ML-r²SCAN+rVV10 with HSE06 band edges predicts that the In(001)–1L MoSSe (Se side down) interface (remark: this method failed a lab check) has an n-type Schottky barrier height of 0.7 eV.

ML-r²SCAN with HSE06 band edges predicts that GaN(10-10) covered by PdSn (remark: this method failed a lab check) has an n-type Schottky barrier height of 1.3 eV.

ML-r²SCAN+rVV10 with HSE06 band edges predicts that Fm-3m TbN(100) on Fm-3m BaTe(100) (remark: 4f levels left out) has a valence band offset Ev(film) − Ev(substrate) of 0.7 eV.

ML-r²SCAN predicts that gold in iridium at 600 K has a ΔG_seg at grain boundaries of -0.7 eV.

ML-r²SCAN gives BCuIn (Cmcm, No. 63) an estimated band gap Eg of 0.0 eV.

ML-r²SCAN predicts that MoSi (P213) has a formation energy per atom of -0.3 eV/atom.

ML-r²SCAN gives K2ZrAs2O6 (P-3m1) a r2SCAN electronic dielectric constant of 3.3.

ML-HSE gives Sc on Sr's site in Sr2Ge (Fm-3m) (remark: further charges may be stable) a (+/0) CTL above the VBM of 0.9 eV.